## ZnMgSe$_{2}$ (Cm)
ML-r2SCAN shifted to the HSE06 gap results
long-wavelength limit of the optical refractive index n$_{∞}$: 2.26

## Cs2MgS3 (P-1)
ML-r2SCAN shifted to the HSE06 gap results
long-wavelength limit of the optical refractive index n$_{∞}$: 1.88

## elpasolite FeKCs$_{2}$F$_{6}$
ML-r2SCAN+U shifted to the HSE06 gap results
long-wavelength limit of the optical refractive index n$_{∞}$: 1.511

## Bi3ScNi3O3(BO3)4 (P-42m)
ML-r2SCAN+U shifted to the HSE06 gap results
long-wavelength limit of the optical refractive index n$_{∞}$: 2.04